Calculated results with some random noise added

compound	symmetry	system	theory	remark	result
monoclinic zirconia	P21/c	Ca dopant on a Zr site neighboring a La dopant on a Zr site	approximate HSE06 hybrid DFT	the host may rearrange around Ca_Zr–La_Zr(+2); the host may rearrange around Ca_Zr–La_Zr(0)	(0/+2) defect level below the bottom of the conduction band 4.6 eV
monoclinic HfO2	P21/c	Sn on Hf's site next to Ta on Hf's site	approximate HSE06 hybrid DFT	some electrons of Sn_Hf–Ta_Hf(-2) may be the host's own; some electrons of Sn_Hf–Ta_Hf(-3) may be the host's own	(-3/-2) defect level below the bottom of the conduction band 0.35 eV
2H-WSe2	P63/mmc	Nb on W's site next to a vacancy of W	approximate HSE06 hybrid DFT	-	(-1/0) defect level below the bottom of the conduction band 0.74 eV
zircon-type hafnium silicate	-	Hf vacancy neighboring H at an interstitial site	approximate HSE06 hybrid DFT	the host may rearrange around v_Hf–H_i(+2); the host may rearrange around v_Hf–H_i(+1)	(+1/+2) defect level below the bottom of the conduction band 7.03 eV
HZO	Pc	Ga dopant on a Hf site neighboring an O vacancy, ordered alloy	approximate HSE06 hybrid DFT	-	(+1/+2) defect level below the bottom of the conduction band 5.07 eV
beta-Si3N4	P63/m	Al on Si's site next to Al on Si's site	approximate HSE06 hybrid DFT	-	(-1/0) defect level below the bottom of the conduction band 5.6 eV
beta-gallium oxide	-	N dopant on an O site neighboring a Ti dopant on a Ga site	approximate HSE06 hybrid DFT	at or just beyond a band edge in HSE06	(-1/0) defect level below the bottom of the conduction band 0 eV
zincblende gallium arsenide	F-43m	Be dopant on a Ga site neighboring H at an interstitial site	approximate HSE06 hybrid DFT	at or just beyond a band edge in HSE06	(-2/0) defect level below the bottom of the conduction band 0.27 eV
MgO	Fm-3m	Li on Mg's site next to Li on Mg's site	approximate HSE06 hybrid DFT	-	(-2/-1) defect level below the bottom of the conduction band 5.17 eV
sinoite (disilicon dinitride oxide)	-	Al dopant on a Si site neighboring antisite O on the N sublattice	approximate HSE06 hybrid DFT	-	(0/+1) defect level below the bottom of the conduction band 6.8 eV